# Properties predicted by machine learning for real and hypothetical materials

crystal	space group	method	N(E_F) [per eV per atom]
monoclinic Sr3YCo2O8	Pm, no. 6	ML-r²SCAN+U+rVV10	0.0667